ML-r2SCAN with HSE06's shift predicts that glassy As17Ag25Se58 (remark: a learned potential made the glass; this method failed a lab check) has an estimated band gap energy by the Tauc method of 0.93 eV.